Surrogate-model predictions

formula & symmetry & system & method & remark & result \\
\hline
α-quartz SiO2 & - & vacancy left by a missing Si atom directly beside an extra K atom between lattice sites & estimated HSE06 & shallow levels aren't counted & thermodynamic charge transition level (-1/-2) from the valence band 4.85 eV \\
hexagonal La2O3 & - & 0 state of interstitially diffusing Te & surrogate HSE06 & - & diffusion barrier 0.72 eV \\
C & Fd-3m & C-site As with an adjacent C vacancy in charge state +1, diamond-cubic & surrogate r2SCAN & - & hopping barrier for long-range diffusion 8.83 eV \\
fluorite CaF2 & - & Mn-on-Ca substitution directly beside a vacant F site & estimated HSE06 & - & complex binding energy for total charge +2 -0.2 eV \\
monoclinic HfO2 & - & interstitial Cu beside a vacancy on the Hf site & ML-HSE06 & shallow levels aren't counted & E(+1/-1) − E_VBM 1.42 eV \\
rock-salt MgO & - & nearest-neighbour pair of a single As atom replacing Mg and C at a site normally held by Mg & ML-HSE06 & - & binding energy evaluated at the conduction band's bottom 2.49 eV \\
BN & F-43m & Co in interstitial configuration carrying total charge +3, zinc-blende & estimated HSE06 & - & hopping barrier for long-range diffusion 3.37 eV \\
crystalline InGaZnO4, with Ga and Zn ordered in rows & - & S replacing an O atom paired with a Ga atom at an interstitial site & ML-predicted HSE06 & - & binding energy associated with S_O(0) + Ga_i(+1) → S_O–Ga_i(+1) 0.32 eV \\
BAs & F-43m & Zr(B) diffusing via V(B) in the 0 charge state, zinc-blende & ML-HSE06 & - & kinetic barrier to long-range diffusion 4.06 eV \\
Ni & Fm-3m & C_Ni bound to a nearest-neighbour Ni vacancy, fcc & ML-estimated r2SCAN & - & long-range migration barrier 1.17 eV \\
3C-SiC & F-43m & nearest-neighbor pair of an O_C substitution and chlorine substituting for carbon & ML-predicted HSE06 & - & binding energy of the neutral pair 1.1 eV \\
hafnon, HfSiO4 & - & single C atom replacing Si directly beside the B_Si substitutional defect & surrogate HSE06 & - & binding energy (positive if they attract) (B_Si(0) + C_Si(+1) → B_Si–C_Si(+1)) 0.64 eV \\